Values estimated by a neural network for known or invented materials.

Zr3Rh2Si4 (C2/m, monoclinic) by ML-DFT-r2SCAN → resistivity times mean free path along best axis 18.1 ×10⁻¹⁶ Ω m²
FeCo2Zn (P42/m, tetragonal) by ML-DFT-r2SCAN → resistivity times mean free path along best axis 9.5 ×10⁻¹⁶ Ω m²
BaMo2(PO4)3 (R-3c, rhombohedral) by ML-r²SCAN+U → resistivity times mean free path along best axis 137 ×10⁻¹⁶ Ω m²
Cr3Au5 (I4/mcm, tetragonal) by ML-r²SCAN+rVV10 → resistivity times mean free path along best axis 19.0 ×10⁻¹⁶ Ω m²
Zr5Ge4Cu (P4/mmm, tetragonal) by ML-DFT-r2SCAN → resistivity times mean free path along best axis 14.1 ×10⁻¹⁶ Ω m²
LaAgPtSb2 (P4/nmm) by ML-DFT-r2SCAN → resistivity times mean free path along best axis 24.8 ×10⁻¹⁶ Ω m²
Ti2RhGe2 (C2/m, monoclinic) by ML-DFT-r2SCAN → resistivity times mean free path along best axis 17.4 ×10⁻¹⁶ Ω m²
Cu11Al (Cmmm) by ML-DFT-r2SCAN → resistivity times mean free path along best axis 7.5 ×10⁻¹⁶ Ω m²
Na2Au7Al2 (Imm2, orthorhombic) by ML-DFT-r2SCAN → resistivity times mean free path along best axis 12.9 ×10⁻¹⁶ Ω m²
Zr6Co3Cu5Rh2 (P-42m, tetragonal) by ML-DFT-r2SCAN → resistivity times mean free path along best axis 18.5 ×10⁻¹⁶ Ω m²
Sr4Pt2Mn3 (C2/m) by ML-DFT-r2SCAN → resistivity times mean free path along best axis 25.5 ×10⁻¹⁶ Ω m²
Nb2Mo2AsCSe2S2 (P3m1, trigonal) by ML-r²SCAN+rVV10 → resistivity times mean free path along best axis 21.2 ×10⁻¹⁶ Ω m²
Ba3Mg2In5Sn2Ir (P-6m2) by ML-DFT-r2SCAN → resistivity times mean free path along best axis 22.1 ×10⁻¹⁶ Ω m²
BaSrAg4 (Imm2, orthorhombic) by ML-DFT-r2SCAN → resistivity times mean free path along best axis 20.6 ×10⁻¹⁶ Ω m²
Na5Al2Ga3Si5 (C2, monoclinic) by ML-DFT-r2SCAN → resistivity times mean free path along best axis 99 ×10⁻¹⁶ Ω m²
ScY3Sn2 (Cmmm, orthorhombic) by ML-DFT-r2SCAN → resistivity times mean free path along best axis 23.4 ×10⁻¹⁶ Ω m²